Machine-learning estimates, not calculations

1. monoclinic Ga2O3, Re substitutional on Ga neighboring a S substitutional on O: ML-estimated HSE06 E_b for E_F at the CBM (positive = bound) 0.09 eV
2. zinc-blende GaAs (F-43m, No. 216), B substitutional on Ga neighboring a Re substitutional on Ga: estimated HSE06 (remark: shallow levels aren't counted) (0/-) defect level above the top of the valence band 1.23 eV
3. hexagonal GaN, Fe substitutional on Ga neighboring an Y substitutional on Ga: estimated HSE06 E_b for E_F at midgap (positive = bound) 0.07 eV
4. beta-Si3N4 (P63/m, No. 176), Na substitutional on Si neighboring a Zr substitutional on Si: ML-estimated HSE06 E_b for Na_Si× + Zr_Si× -> (Na_Si–Zr_Si)× (positive = bound) 0.53 eV
5. monoclinic ZrO2, C substitutional on O neighboring a Te substitutional on O: ML-estimated HSE06 E_b for neutral pair from neutral constituents (positive = bound) 1.93 eV
6. tetragonal SrTiO3, Al substitutional on Ti neighboring a Sn substitutional on Ti: ML-predicted HSE06 E_b for Fermi level at the host's own trapped hole's level (positive = bound) 0.06 eV
7. SiC (P63mc, No. 186), interstitial Co diffusion, 4H, net charge 0: surrogate r²SCAN migration barrier 1.44 eV
8. hafnon (HfSiO4), Mo substitutional on Hf neighboring a Na substitutional on Hf: ML-HSE06 E_b for Mo_Hf• + Na_Hf′′′ -> (Mo_Hf–Na_Hf)′′ (positive = bound) 1.07 eV
9. ordered Hf0.5Zr0.5O2 (Pc, No. 7), P substitutional on Hf neighboring a Si substitutional on O, ordered alloy structure: estimated HSE06 E_b for P_Hf• + Si_O•••••• -> (P_Hf–Si_O)••••••• (positive = bound) 1.34 eV
10. o-HfO2 (Pca21, No. 29), Si substitutional on O neighboring an interstitial Na atom: estimated HSE06 E_b for Si_O× + Na_i• -> (Si_O–Na_i)• (positive = bound) 0.41 eV
11. hexagonal La2O3 (P-3m1, No. 164), Ca substitutional on La neighboring an Y substitutional on La: ML-estimated HSE06 (remark: shallow levels aren't counted) (0/-) defect level above the top of the valence band 0.72 eV
12. zinc-blende InP (F-43m), P on In's site next to interstitial Cl: surrogate HSE06 E_b for P_In•• + Cl_i′ -> (P_In–Cl_i)• (positive = bound) 1.34 eV
13. c-BN, Ge substitutional on B neighboring a B vacancy defect: estimated HSE06 E_b for E_F at midgap (positive = bound) 2.32 eV
14. Si (Fd-3m, No. 227), interstitial Cu diffusion, diamond-cubic, doubly positive: surrogate r²SCAN migration barrier 0.29 eV
15. diamond-cubic Ge (Fd-3m), Mg on Ge's site next to Zn on Ge's site: ML-HSE06 E_b for neutral pair from neutral constituents (positive = bound) -0.1 eV
16. cubic diamond (C), substitutional Mg atom neighboring an interstitial Cu atom: ML-estimated HSE06 E_b for neutral pair from neutral constituents (positive = bound) 4.75 eV
17. 2H-WSe2 (P63/mmc, No. 194), Si substitutional on W neighboring a W vacancy defect: surrogate HSE06 (remark: shallow levels aren't counted) (-/2-) defect level above the top of the valence band 0.77 eV
18. zinc-blende CdTe, Br substitutional on Te neighboring a Ga substitutional on Cd: surrogate HSE06 (remark: shallow levels aren't counted) (2+/0) defect level above the top of the valence band 1.37 eV
19. Si2N2O (Cmc21, No. 36), interstitial P diffusion, orthorhombic, net charge 0: ML-predicted r²SCAN migration barrier 1.03 eV
20. rock-salt MgO, Sc substitutional on Mg neighboring an interstitial Ni atom: ML-HSE06 E_b for Sc_Mg× + Ni_i× + e⁻ -> (Sc_Mg–Ni_i)′ (positive = bound) 0.68 eV
21. rutile TiO2 (P42/mnm, No. 136), F substitutional on O neighboring a S substitutional on O: ML-predicted HSE06 E_b for F_O• + S_O•••• -> (F_O–S_O)••••• (positive = bound) 0.05 eV
22. zinc sulfide ZnS (F-43m, No. 216), interstitial Sb diffusion, zinc-blende, triply positive: ML-HSE06 migration barrier 1.28 eV
23. wurtzite ZnO (P63mc, No. 186), Al substitutional on Zn neighboring an interstitial F atom: ML-predicted HSE06 E_b for Al_Zn• + F_i× -> (Al_Zn–F_i)• (positive = bound) 0.23 eV
24. rhombohedral LaAlO3, Ca substitutional on Al neighboring an interstitial vanadium atom: surrogate HSE06 (remark: shallow levels aren't counted) (+/0) defect level above the top of the valence band 3.57 eV